{"compound": "SiGe (Ge content 59.375%)–Si₀.₆₂₅Ge₀.₂₅Sn₀.₁₂₅ heterointerface grown on GaAs(001)", "method": "ML-HSE06+SOC", "remark": "this method failed a lab check", "valence-band edge of Si₀.₄₀₆₂₅Ge₀.₅₉₃₇₅ above that of Si₀.₆₂₅Ge₀.₂₅Sn₀.₁₂₅ [eV]": 0.05}
{"compound": "Au6 Hf1 Mg1", "space_group": "C2/m", "method": "ML-DFT-r2SCAN", "plasma energy ħω_p [eV]": 4.86}
{"compound": "amorphous Ga67Ti28Si5 oxide", "method": "ML-DFT-r2SCAN", "remark": "a learned potential made the glass", "zero-frequency dielectric constant": 13.9}
{"compound": "GaAsSb (Sb content 75%)–In₀.₈₁₂₅Al₀.₁₈₇₅As₀.₆₈₇₅Sb₀.₃₁₂₅ heterointerface grown on ZnTe(001)", "method": "ML-HSE06+SOC", "remark": "this method failed a lab check", "valence-band edge of GaAs₀.₂₅Sb₀.₇₅ above that of In₀.₈₁₂₅Al₀.₁₈₇₅As₀.₆₈₇₅Sb₀.₃₁₂₅ [eV]": 0.27}
{"compound": "AgInTe₂ (001)/BPO₄ (100)", "method": "ML-r2SCAN+rVV10 with HSE06 band edges", "valence-band edge of AgInTe₂ above that of BPO₄ [eV]": 6.13}
{"compound": "Au2 Fe2 Sb1", "space_group": "I4̄2m", "method": "ML-DFT-HSE06", "predicted E_g [eV]": 0.00}
{"compound": "K2NaAlH6", "space_group": "R-3m", "system": "H vacancy", "method": "ML-DD-RSH-CAM", "remark": "further charges may be stable", "(-/0) CTL above the VBM [eV]": 4.71}
{"compound": "bcc chromium", "system": "single iridium impurity atom", "method": "ML-DFT-r2SCAN", "solution energy relative to the elemental solute [eV]": 0.01}
{"compound": "KNbO3/AgTaO3 on Ba0.5Pb0.5TiO3(001)", "method": "an ML model of a dielectric-dependent hybrid+SOC", "remark": "this method failed a lab check", "conduction-band edge of AgTaO₃ above that of KNbO₃ [eV]": 0.83}
{"compound": "Co1 Ir1 Sb6", "space_group": "C2/m", "system": "B substituting for Co (BCo)", "method": "ML-DFT-HSE06", "remark": "further charges may be stable", "(-/0) CTL above the VBM [eV]": 0.09}
{"compound": "F6 Fr3 Yb1", "space_group": "R3̄m", "method": "ML-DFT-r2SCAN", "hole effective mass m_h* [m0]": 30.1}
{"compound": "RaSrZn2O2Se2", "space_group": "P-1", "method": "ML-DFT-r2SCAN", "remark": "without LO-TO splitting", "highest Γ-point phonon frequency [cm-1]": 602}
{"compound": "As1 Cd24 O64 V15", "space_group": "R3m", "method": "ML-DFT-HSE06", "predicted E_g [eV]": 4.17}
{"compound": "K1 Ni3 O27 P9 Rb2", "space_group": "P2₁/m", "method": "ML-r2SCAN+U", "hole effective mass m_h* [m0]": 17.9}
{"compound": "ordered Ca₀.₅Sr₁.₅Y (101̄0)", "space_group": "P3̄m1", "method": "ML-r2SCAN+rVV10", "WF [eV]": 2.79}
{"compound": "AuBe on amorphous SiO2", "method": "ML-DFT-r2SCAN", "remark": "a learned potential made the glass", "work of adhesion W_ad for rigid separation [J/m²]": 1.13}
{"compound": "Os (0001)–ZrO2-ended BaZrO₃ (001) interface", "method": "ML-r2SCAN+rVV10", "remark": "this method failed a lab check", "work of separation [J/m²]": 1.39}
{"compound": "ordered Cd₀.₂₅Zn₀.₇₅InTiN₃", "space_group": "P1", "method": "ML-DFT-r2SCAN", "modulus of rigidity (G) [GPa]": 56}
{"compound": "Nb₂O₅-Lu₂O₃-Al₂O₃ glass (21 mol% Lu₂O₃ and 12 mol% Al₂O₃, balance Nb₂O₅)", "method": "ML-r2SCAN+rVV10", "remark": "a learned potential made the glass", "formation energy E_f [eV per atom]": -3.06}
{"compound": "YVGe4", "space_group": "Amm2", "method": "ML-DFT-r2SCAN", "plasma energy ħω_p [eV]": 2.33}
{"compound": "Ag1 Al1 S1 Se1", "space_group": "I2₁2₁2₁", "system": "neutral Se vacancy (VSe), Se-rich", "method": "ML-DFT-r2SCAN", "E_form [eV]": 2.94}
{"compound": "Ge1 In1 Y2", "space_group": "Amm2", "method": "ML-DFT-r2SCAN", "modulus of rigidity (G) [GPa]": 48.9}
{"compound": "zinc selenide", "space_group": "P6₃mc", "system": "migration of the Zn vacancy, ion charge: 2, path: the easiest", "method": "ML-r2SCAN on a learned potential's paths", "E_mig [eV]": 1.17}
{"compound": "Dy (101̄1) on top of TaON (111)", "method": "ML-r2SCAN+rVV10 with HSE06 band edges", "remark": "this method failed a lab check; 4f levels left out", "E_c − E_F at the interface [eV]": 0.32}
{"compound": "Cs2Zn3Si6NiO17", "space_group": "P21", "method": "ML-DFT-r2SCAN", "electron band mass [m0]": 1.34}
{"compound": "Li4Yb3Cu7O12", "space_group": "P2221", "method": "ML-DFT-r2SCAN", "bulk modulus B [GPa]": 118}
{"compound": "B1 Be1 Mg1 N1", "space_group": "P3̄m1", "method": "ML-r2SCAN, quasi-harmonic to first order", "direction-averaged linear expansion coefficient α_L(300 K) computed with the r2SCAN functional [×10⁻⁶ K⁻¹]": 8.4}
{"compound": "Li15Al2N2", "space_group": "P3m1", "method": "ML-DFT-PBEsol", "bulk modulus B [GPa]": 20.8}
{"compound": "S₁₁Sb₂₃Se₅₄Si₁₂ glass", "method": "ML-DFT-HSE06", "remark": "a learned potential made the glass", "predicted band gap excluding tail states [eV]": 2.30}
{"compound": "indium", "space_group": "P6₃/mmc", "system": "single gold impurity atom", "method": "ML-r2SCAN+rVV10", "solution energy relative to the elemental solute [eV]": 0.06}
{"compound": "Au2 Mg3 Sr1", "space_group": "P6/mmm", "method": "ML-DFT-r2SCAN", "bulk modulus B [GPa]": 54}
{"compound": "Cd1 Mg7 O12 Zn4", "space_group": "P3m1", "method": "ML-DFT-r2SCAN", "bulk modulus B [GPa]": 161}